Approximate values from a learned model for real and hypothetical materials

When a vacant Mo site (Va_{Mo}) in orthorhombic Mg3MoN4 (space group Pmn21) is calculated with ML-r²SCAN with HSE06 band edges (remark: further charges may be stable), the E(0/−) - E_VBM is 3.34 eV. When a Co substitutional on Sn (Co_{Sn}) in orthorhombic MgSnAsP (space group I212121) is calculated with ML-r²SCAN+rVV10 with HSE06 band edges (remark: further charges may be stable), the E(0/−) - E_VBM is 0.71 eV. When a N substitutional on O (N_{O}) in monoclinic CDP (CsH2PO4) (space group P21/m) is calculated with ML-HSE06 hybrid DFT (remark: further charges may be stable), the E(0/−) - E_VBM is 2.67 eV. We ran ML-HSE06 hybrid DFT on a Zr substitutional on Y (Zr_{Y}) in 4M-yttrium selenide fluoride (remark: further charges may be stable) and found that its E(0/−) - E_VBM is 2.80 eV. When a C substitutional on P (C_{P}) in monoclinic Zn2Si2As3P (space group C2) is calculated with ML-r²SCAN with HSE06 band edges (remark: further charges may be stable), the E(0/−) - E_VBM is 0.02 eV. When a Cr substitutional on Ta (Cr_{Ta}) in monoclinic SrGaTaO5 (space group C2/c) is calculated with ML-r²SCAN with HSE06 band edges (remark: further charges may be stable), the E(0/−) - E_VBM is 2.17 eV. We ran ML-HSE06 hybrid DFT on N on Te's site in BiSbTe3 (space group R3m) (remark: further charges may be stable) and found that its E(0/−) - E_VBM is 0.00 eV. We ran ML-r²SCAN with HSE06 band edges on a Mn substitutional on Pt (Mn_{Pt}) in orthorhombic platinum(IV) oxide (PtO2) (space group Pbcn) (remark: further charges may be stable) and found that its E(0/−) - E_VBM is 1.62 eV.